Surrogate-model predictions

Crystal & Space group & System & Theory & Remark & Result \\
\hline
α-Al$_2$O$_3$ & R$\bar{3}$c, No. 167 & copper-hydrogen pair ($\mathrm{Cu_{Al}}$–$\mathrm{H_{i}}$) & surrogate HSE06 hybrid DFT & shallow levels aren't counted & transition level below conduction band (-1/-3) 1.48 eV \\
AlN & - & $\mathrm{Mo_{i}}$ diffusion, +4 charge state & ML-predicted r2SCAN meta-GGA & - & migration barrier 2.1 eV \\